Surrogate-model predictions

Within ML-estimated r2SCAN+rVV10, Im-3m Fe(100) on Fdd2 Ag2O3(010) (remark: this method failed a lab check: work of separation) is found to have a work of separation per unit area of 6 J m⁻². Within ML-estimated r2SCAN+rVV10, the ZrMo2(100) [Fd-3m]/Gd3NbO7(010) [Cmcm] interface (remark: this method failed a lab check: work of separation) is found to have a work of separation per unit area of 2.03 J m⁻². Pm-3m ErMg(100) on Im-3m Li(100) was studied in ML-estimated r2SCAN+rVV10, where its work of separation per unit area equals 1.42 J m⁻². the Rh2P(100) [Fm-3m]/PbI2(0001) [P63mc] [4H polytype] interface was studied in ML-estimated r2SCAN+rVV10 (remark: this method failed a lab check: work of separation), where its work of separation per unit area equals 1.26 J m⁻². the PdCu3(100) [Pm-3m]/InBi(001) [P4/nmm] interface was studied in ML-estimated r2SCAN+rVV10, where its work of separation per unit area equals 1.57 J m⁻². Within ML-estimated r2SCAN+rVV10, the Cu(111) [Fm-3m]/Cd(0001) [P63/mmc] interface is found to have a work of separation per unit area of 2.06 J m⁻². Within ML-estimated r2SCAN+rVV10, I41/amd ThCl4(101) on I4/mcm SrS2(112) is found to have a work of separation per unit area of 0.71 J m⁻². Within ML-estimated r2SCAN+rVV10, Cu3Au(111) on WSi-terminated W5Si3(110) (remark: this method has passed no lab check, and failed one on pairs that react) is found to have an interface separation energy of 3.69 J m⁻².